Estimates for ideal, clean interfaces

Within estimated r2SCAN+rVV10, loellingite FeAs₂(101) covered by cubic NiMnSb(110) (remark: this method failed a lab check: work of separation) is found to have a work of separation of 2.1 J/m².
Within estimated r2SCAN+rVV10, cubic Cu₃VS₄(110) covered by hexagonal V₂AlC(0001) (remark: this method failed a lab check: work of separation) is found to have a work of separation of 2.8 J/m².
Cmcm ScSi(111) on Cc Cu2SiSe3(010) was studied in estimated r2SCAN+rVV10 (remark: this method failed a lab check: work of separation), where its work of separation equals 1.5 J/m².
hexagonal Ti₂InN(0001) covered by hexagonal Sr(0001) was studied in estimated r2SCAN+rVV10, where its work of separation equals 2.1 J/m².
tetragonal K₂PtCl₄(001) covered by cubic HfC(100) was studied in estimated r2SCAN+rVV10 (remark: this method failed a lab check: work of separation), where its work of separation equals 0.3 J/m².
hexagonal CuAlO₂(10-10) covered by cubic ScPd₃(100) was studied in estimated r2SCAN+rVV10 (remark: this method failed a lab check: work of separation), where its work of separation equals 1.8 J/m².
Within estimated r2SCAN+rVV10, I-43d Cu15Si4(100) on Fm-3m TaN(100) is found to have a work of separation of 2.1 J/m².
Within estimated r2SCAN+rVV10, hexagonal perovskite Ba₅Nb₄O₁₅(0001) covered by β-K₂SO₄(100) is found to have a work of separation of 0.8 J/m².